Chromium at the zinc position in zinc orthosilicate (Zn<sub>2</sub>SiO<sub>4</sub>) (R-3, rhombohedral) was studied in an ML model of the study of a defect (r²SCAN, against HSE06's band edges) (remark: further charges may be stable), where its E<sub>f</sub>(defect) at E<sub>F</sub> = (E<sub>V</sub> + E<sub>C</sub>)/2 for the most favorable chemical potentials equals 0.73 eV.